A fitted model's guesses for possibly hypothetical materials (not calculations):

YZn2Ge (yttrium zinc germanide) [I4/mmm] | ML-DFT (r2SCAN) | estimated band gap E_g 0.00 eV
Y2In3Co5O15 [Pcca] | ML-r2SCAN+rVV10 | estimated band gap E_g 1.23 eV
Sr2Ga2O5 (strontium gallium oxide) [Pbca] | ML-DFT (r2SCAN) | estimated band gap E_g 3.72 eV
Ta-Ni-Pt compound Ta2Ni2Pt [I4/mmm] | ML-DFT (r2SCAN) | estimated band gap E_g 0.00 eV
La-Pd-Zn compound LaPd2Zn3 [Pmmm] | ML-DFT (r2SCAN) | estimated band gap E_g 0.00 eV
BiYO2F2 [Pbcm] | ML-r2SCAN+rVV10 | estimated band gap E_g 3.80 eV
Rb2CeHf2S6 (rubidium cerium hafnium sulfide) [C2/m] | ML-r2SCAN+rVV10 | estimated band gap E_g 0.00 eV
Tl2Mg(CO3)2 [C222] | ML-r2SCAN+rVV10 | estimated band gap E_g 3.67 eV